Surrogate-model predictions

crystal & functional & remark & interfacial work of separation [J/m2] \\
\hline
B-terminated W2B (001) (CuAl2 structure)–Mo (110) interface & ML-estimated r2SCAN+rVV10 & this method has passed no lab check, and failed one on pairs that react & 5.4 \\